A fitted model's guesses for materials that may not exist

We ran ML-r²SCAN+rVV10 on a-ZrO<sub>2</sub>–Sc<sub>2</sub>O<sub>3</sub>–Ta<sub>2</sub>O<sub>5</sub>–Y<sub>2</sub>O<sub>3</sub> (63.9 mol% ZrO<sub>2</sub>, 16.3 mol% Sc<sub>2</sub>O<sub>3</sub>, 12.2 mol% Ta<sub>2</sub>O<sub>5</sub>, 7.5 mol% Y<sub>2</sub>O<sub>3</sub>) (remark: a learned potential made the glass) and found that its mass density (ρ) is 5.76 g/cm^3.